Estimates from a network trained on simulations for possibly hypothetical materials (not calculations).

We ran ML-r2SCAN meta-GGA on Co45Pt15N8 in #164 and found that its magnetization is 1.33 T.
When CaCo4Sn in #216 is calculated with ML-r2SCAN meta-GGA, the magnetization is 0.88 T.
When CsRh2YAl2V8Si14O46 in #1 is calculated with ML-r²SCAN+U+rVV10, the magnetization is 0.05 T.
We ran ML-r2SCAN meta-GGA on La3Y18ThGe4Mo6 in #67 and found that its magnetization is 0.02 T.